| Compound | Symmetry | System | Method | Remark | Result |
|---|---|---|---|---|---|
| F16 Mn3 P1 Ti1 | P2/m, No. 10 | - | ML-r²SCAN+U+rVV10 | - | formation enthalpy -3.03 eV per atom |
| Au(111) on Ta2O5(110) | - | - | ML-r²SCAN+rVV10 with HSE06 band edges | - | electron barrier height 2.71 eV |
| intermetallic Ti3Zn5 | Cmmm, No. 65 | - | ML-r²SCAN | - | ωp 2.95 eV |
| F1 Ge4 Na5 O16 Pr4 | I-4, No. 82 | - | ML-r²SCAN | - | isotope-pure κph at room temperature, averaged over directions (BTE, r2SCAN) 1.19 W/(m·K) |
| BaCl2(001)/Sr4As2O(001) heterointerface | - | - | ML-r²SCAN+rVV10 with HSE06 band edges | - | hole barrier from BaCl2 into Sr4As2O -3.79 eV |
| BeTe(111)A/tetragonal GeO2(100) heterointerface | - | - | ML-r²SCAN+rVV10 with HSE06 band edges | - | hole barrier from BeTe into GeO2 3.62 eV |
| Si-La-Zr-O glass (cation ratio Si:La:Zr = 62:28:10) | - | - | ML-r²SCAN with HSE06's shift | a learned potential made the glass; this method failed a lab check | estimated Tauc gap energy ET 6.08 eV |
| SiC | P63mc | interstitial Mg | an ML model of the study of a defect (r²SCAN, against HSE06's band edges) | further charges may be stable | ΔEf of the defect at midgap under optimal growth conditions for its formation 5.17 eV |
| Ti2Pd3 on diamond(001) | - | - | ML-r²SCAN with HSE06 band edges | this method failed a lab check | electron barrier height 3.93 eV |
| Ba1 Ge1 Ni2 Si1 | I4mm, No. 107 | - | ML-HSE | - | estimated band gap 0.00 eV |
| CoAl(110) on Ca-terminated CaZrO3(010) | - | - | ML-r²SCAN+rVV10 with HSE06 band edges | - | electron barrier height 1.86 eV |
| barium calcium phosphide (Ba2CaP2) | Ibam, No. 72 | S-on-P substitution | ML-HSE | further charges may be stable | charge-state transition level (1+/0) referenced to the VBM 1.52 eV |
| manganese tungsten oxide (Mn3WO6) | R-3, No. 148 | (11-20) surface | ML-r²SCAN+U | - | surface formation energy 0.86 J/m2 |
| intermetallic Nb4RhPt3 | P4/mmm, No. 123 | - | ML-r²SCAN | - | estimated band gap 0.00 eV |
| lanthanum holmium telluride (LaHo3Te6) | Fddd, No. 70 | paired Ho-on-La and La-on-Ho antisites, charge: 0 | ML-r²SCAN | - | swap energy ΔE_swap for two nearby atoms 0.13 eV |
| Fm-3m NaBr(110) on P42/mnm TiO2(110), fit 2 | - | - | ML-r²SCAN+rVV10 with HSE06 band edges | - | hole barrier from NaBr into TiO2 0.63 eV |